Estimated by a model fitted to DFT

4H-SiC (P63mc), B on Si's site next to Pd on C's site; surrogate HSE06 (remark: shallow levels aren't counted); trap level E_t − E_v (2+/3+) 0.05 eV